Estimates for ideal, clean interfaces

Formula	Functional	Work of separation [J/m^2]
P6/mmm YCo5(10-10)/Cmcm Hf3AlN(001) junction	surrogate r2SCAN+rVV10	4.36